{"compound": "amorphous Si59Er41 oxynitride with 29% N", "method": "ML-DFT-r2SCAN", "remark": "a learned potential made the glass", "formation energy [eV/atom]": -2.52}
{"compound": "Te₅₁As₁₇Ge₁₅Si₁₁Se₆ glass", "method": "ML-r2SCAN+D3", "remark": "a learned potential made the glass", "formation energy [eV/atom]": 0.04}
{"compound": "amorphous Si53La47 oxynitride with 36% N", "method": "ML-DFT-r2SCAN", "remark": "a learned potential made the glass", "formation energy [eV/atom]": -2.62}
{"compound": "Si₀.₆₁La₀.₂₆Al₀.₁₃O₁.₁N₀.₄₇ glass", "method": "ML-DFT-r2SCAN", "remark": "a learned potential made the glass", "formation energy [eV/atom]": -2.57}
{"compound": "amorphous Mg55Sb45 oxynitride with 8% N", "method": "ML-DFT-r2SCAN", "remark": "a learned potential made the glass", "formation energy [eV/atom]": -2.18}
{"compound": "S₈₀Ge₁₂Si₈ glass", "method": "ML-r2SCAN+D3", "remark": "a learned potential made the glass", "formation energy [eV/atom]": -0.22}
{"compound": "Si₀.₅₁Y₀.₃₉Sr₀.₁O₁.₀₂N₀.₄₆ glass", "method": "ML-DFT-r2SCAN", "remark": "a learned potential made the glass", "formation energy [eV/atom]": -2.71}
{"compound": "Te₆₂Se₂₃Ge₁₀Sb₅ glass", "method": "ML-r2SCAN+D3", "remark": "a learned potential made the glass", "formation energy [eV/atom]": 0.03}